ML-r²SCAN gives tetragonal Ca2Ni3RhBi4 (space group No. 115) a lowest principal unscreened plasma frequency of 2.71 eV.

ML-r²SCAN predicts that La10MgZn7Fe8Ni7 (space group P21/m) has a lowest principal unscreened plasma frequency of 1.47 eV.

ML-r²SCAN predicts that hexagonal Pu2Pt3Si (space group No. 194) has a lowest principal unscreened plasma frequency of 1.65 eV.

ML-r²SCAN gives orthorhombic ErAu (space group No. 62) a lowest principal unscreened plasma frequency of 3.16 eV.